Properties predicted by machine learning for real and hypothetical materials (not first-principles results).

According to ML-r²SCAN, the (100) surface of CuHg4AlS6 (P21) has a DFT-r2SCAN NH$_3$ adsorption energy of -0.80 eV.